Machine-learning estimates, not calculations

According to estimated r2SCAN+rVV10, Fm-3m PaAs(100) grown on P-4m2 Si$_{3}$Ge(210) [diamond structure (310)] (remark: this method failed a lab check: work of separation) has a W$_{sep}$ of 1.63 J/m². At the estimated r2SCAN+rVV10 level, P4/mmm CoPt(001) grown on I4/m Nb$_{4}$N$_{5}$(001) shows a W$_{sep}$ of 2.94 J/m². According to estimated r2SCAN+rVV10, R-3m PtCoO$_{2}$(0001) grown on Fm-3m Ir(111) has a W$_{sep}$ of 5.98 J/m². At the estimated r2SCAN+rVV10 level, Pm-3n V3Si(111) on Pm-3m ScAl3(111) shows a W$_{sep}$ of 3.23 J/m². At the estimated r2SCAN+rVV10 level, Fd-3m LuIr2(110) on Cmc21 BaZnF4(010) (remark: this method failed a lab check: work of separation) shows a W$_{sep}$ of 1.15 J/m². At the estimated r2SCAN+rVV10 level, Pm-3m LaPd$_{3}$(100) grown on P6/mmm YbSi$_{2}$(10-11) shows a W$_{sep}$ of 3.08 J/m². At the estimated r2SCAN+rVV10 level, TiSi(210) covered by La(111) (remark: this method has passed no lab check, and failed one on pairs that react) shows a W$_{sep}$ of 2.33 J/m². According to estimated r2SCAN+rVV10, P63/mmc Ti2InN(0001) on R3c BiAlO3(11-20) (remark: this method failed a lab check: work of separation) has a W$_{sep}$ of 4.37 J/m². At the estimated r2SCAN+rVV10 level, Fd-3m YPt$_{2}$(110) grown on I-42d AgInTe$_{2}$(110) (remark: this method failed a lab check: work of separation) shows a W$_{sep}$ of 1.96 J/m². According to estimated r2SCAN+rVV10, B-terminated VB$_{2}$(0001) covered by Tl(0001) (remark: this method has passed no lab check, and failed one on pairs that react) has a W$_{sep}$ of 1.58 J/m². According to estimated r2SCAN+rVV10, Fm-3m Ir(100) grown on R-3m Pt$_{2}$Te$_{3}$(0001) has a W$_{sep}$ of 2.41 J/m². At the estimated r2SCAN+rVV10 level, P4/mmm TiAl(101) grown on F-43m ThNiSn(110) (remark: this method failed a lab check: work of separation) shows a W$_{sep}$ of 2.39 J/m². At the estimated r2SCAN+rVV10 level, P6/mmm TaB$_{2}$(0001) grown on P6$_{3}$/mcm Hf$_{5}$Al$_{3}$N(0001) shows a W$_{sep}$ of 4.87 J/m². At the estimated r2SCAN+rVV10 level, P63/mmc PtSb(10-10) on I-4 Zr3Te(110) shows a W$_{sep}$ of 3.43 J/m². At the estimated r2SCAN+rVV10 level, P-3m1 SiTe$_{2}$(01-11) grown on P4$_{2}$/mnm RuO$_{2}$(110) shows a W$_{sep}$ of 1.38 J/m². At the estimated r2SCAN+rVV10 level, Cmc21 ZrGeTe4(010) on I-42d ZnSiAs2(110) shows a W$_{sep}$ of 0.34 J/m². According to estimated r2SCAN+rVV10, Fddd TiSi2(001) on P21 Te2O5(001) (remark: this method failed a lab check: work of separation) has a W$_{sep}$ of 2.03 J/m². According to estimated r2SCAN+rVV10, Pm-3m CoAl(100) grown on I-42m Ag$_{2}$ZnSnS$_{4}$(103) (remark: this method failed a lab check: work of separation) has a W$_{sep}$ of 3.52 J/m². According to estimated r2SCAN+rVV10, Pm-3m LiTl(100) on P41212 SiO2(001) (remark: this method failed a lab check: work of separation) has a W$_{sep}$ of 2.26 J/m². According to estimated r2SCAN+rVV10, PbO(001) covered by Ni(001) (remark: this method failed a lab check: a work of adhesion's change between two substrates) has a W$_{sep}$ of 1.21 J/m². At the estimated r2SCAN+rVV10 level, F-43m ZrCoBi(110) grown on R-3m KPrS$_{2}$(10-14) shows a W$_{sep}$ of 0.88 J/m². At the estimated r2SCAN+rVV10 level, Pm-3m ScRh$_{3}$(110) grown on Pmc2$_{1}$ AlInN$_{2}$(010) [wurtzite (10-10)] (remark: this method failed a lab check: work of separation) shows a W$_{sep}$ of 3.07 J/m². According to estimated r2SCAN+rVV10, Fm-3m Ag(110) grown on P4$_{2}$/mnm TiO$_{2}$(110) (remark: this method failed a lab check: work of separation) has a W$_{sep}$ of 0.81 J/m². According to estimated r2SCAN+rVV10, Fm-3m YP(100) grown on Fd-3m Pd$_{13}$Te$_{3}$(100) has a W$_{sep}$ of 2.21 J/m².